Estimates, from a fitted model

# ML-estimated modulus of elasticity [gigapascals]; ML-estimated rigidity modulus [GPa]; ML-estimated bulk modulus [GPa]; ML-estimated volume per atom [Å^3]
MoCoNb | 250 90 240 14.63
Hf1.85Cu2Sn1.15 (P42/mnm) | 160 62 130 17.53
PtC | 210 80 230 11.67
Ti0.88B0.12N | 460 190 300 9.35
Hf0.99Zr0.01C0.96 | 450 190 240 12.78
Pd2Bi2O7 | 180 69 160 12.56
Er0.7Dy0.3H2 | 140 57 90 11.36
ZrC0.9504N0.0096 | 410 170 220 13.18
Cu6Ge5 | 120 45 110 14.67
GaH7HfN | 47 19 26 10.07
Co6TbSi6 | 290 120 190 12.57
Ta0.7Fe0.3 | 250 90 220 15.88
KCsSb2SO9 | 77 30 51 15.70
Hf3N2 | 320 130 220 13.81
MnSc2B2 | 250 100 150 12.82
FeY3Si3 | 160 62 100 19.81